Estimates, from a fitted model

# ML-estimated band gap [electron volts]; ML-estimated compression modulus [GPa]; ML-estimated melting temperature [K]; ML-estimated highest zone-centre phonon frequency [cm⁻¹]
AsCaEuO is 0.93, 58, 1816, 408
EuHfO9S2 is 3.41, 65, 1281, 1249
HgS2Zn is 1.71, 65, 1302, 340
Ag3SBr0.53I0.47 is 1.03, 44, 930, 290
BiSCl0.9I0.1 is 1.82, 30, 815, 312
CaLi2O12P4 is 8.23, 59, 1099, 1245
GaSe0.83Te0.17 is 1.90, 35, 1189, 306
Li2GeTe2.86S0.14 is 0.88, 24, 784, 401
potassium cesium chloride K0.39Cs0.61Cl is 8.11, 17, 890, 147
silver zinc rubidium sulfide AgZn3RbS5 is 2.62, 46, 1186, 388
InAs0.18Sb0.82 is 0.12, 50, 856, 205
Li0.44Na0.56AsSe2 is 1.59, 23, 681, 318
PbTe0.55Se0.3395Rh0.0105S0.1 is 0.32, 45, 1159, 65.2
Cr2Ta2H16SN10 is 2.44, 39, 861, 2800
Pca21 Cs4GeSe12Si4 is 2.34, 14, 872, 520
aluminum indium phosphide Al0.19In0.81P is 1.87, 73, 1337, 404
Ag0.03Cu0.97BiSeO is 0.80, 80, 1197, 407
GeS4TlY is 2.57, 34, 1191, 413
AgCl0.8I0.2 is 2.73, 38, 706, 163
B5Ca2ClO9 is 6.89, 80, 1443, 1555
cesium magnesium calcium iodide CsMg0.92Ca0.08I3 is 4.76, 13, 788, 248
GeSnGa2Se6 is 1.74, 32, 967, 324
Cu2HfS2Se2 is 0.88, 57, 1203, 365
CeCuO7WYb is 2.76, 130, 1921, 848